Estimates, from a fitted model

# ML-estimated bulk modulus B [GPa]; ML-estimated hardness [GPa]; ML-estimated thermal conductivity κ [W m⁻¹ K⁻¹]; ML-estimated θ_D [K]
NdS1.6Se0.4 is 77 3.09 1.56 295
La2Zr1.85Ce0.15O7 is 162 10.1 2.20 493
Cu6Pb5 is 65 2.72 26.3 187
Fe1.5Mg0.5SiO4 [Fd-3m, #227] is 192 10.9 3.77 651
W6Ta5 is 257 5.6 82 311
ZnMg5O6 [C2/m, #12] is 160 9.1 9.1 805
Cs0.03Na0.97N3 [I4/mcm, #140] is 19.0 0.93 2.55 326
Ca1.01Pd0.36Sn0.65Fe0.01Si0.98O5 is 117 7.4 2.70 474
PdHgPr2O5 is 131 5.9 1.97 304
TeMo2 is 95 3.84 9.2 235
Y0.95Hf0.05Sb is 64 3.51 8.3 266
Na0.03Li0.97I is 19.8 0.288 0.92 196
CsLaF4 is 44.0 1.66 1.97 247
Ru3Sb is 223 5.6 17.0 309
Ir0.77Re0.23 is 364 5.4 68 427
Cd4Ge2O9H2 is 80 4.32 3.30 302
Mo12TbRb2Se14S2 is 48.1 3.29 1.12 215
Ca5P3O11.5F1.5H0.025 is 93 4.74 1.93 543
FeSb2S6 is 37.1 1.96 2.63 258
CdCo2 is 125 2.59 28.5 295
Ru2CuO4 is 184 8.5 5.8 379
Mg0.5Cu0.5O is 133 7.8 10.3 574
Y2HgS4 is 73 2.53 1.89 229
EuInCu10 is 105 4.10 62 274